Machine-learned estimates follow: all values approximate what the named method would give, and none is a calculation or measurement. Some random noise has been added.

Our ML-estimated HSE06 estimate of the interstitial binding energy (relative to the existing neutral cluster and a distant neutral interstitial, positive if bound) for one Pt atom in an interstitial position held at the Al3V cluster in Si is 3.81 eV.
Note on the defect in silicon made by adding interstitial Pd to a complex of one vacancy and four Al on adjoining lattice sites: interstitial binding energy (relative to the existing neutral cluster and a distant neutral interstitial, positive if bound) with ML-estimated HSE06 is 2.3 eV.
If ML-estimated HSE06 is used for the defect in Si (Fd-3m) made by adding a single N interstitial to a cluster of one B substituted next to a vacancy, the resulting trapping energy (energy released when the neutral cluster binds one more neutral interstitial) is 4.2 eV.
The relaxed interfacial work of separation obtained with ML-estimated r2SCAN for the NiAl(110)/MoSi2(001) (molybdenum disilicide structure) boundary decorated with a sheet density of 6.5e14 Mn atoms per cm² (remark: not checked against measurements) is 2.70 J/m2.
What does ML-estimated HSE06 give for the pairwise binding energy of an extra Pd atom between lattice sites and interstitial Pd on neighbouring sites in β-Si3N4 (remark: all defects neutral)? 1.8 eV.
For the defect in Ge made by adding an interstitial C atom to a single Al4V defect, the ML-estimated HSE06 capture energy (drop in energy on adding one neutral interstitial to the neutral cluster) is 5.95 eV.
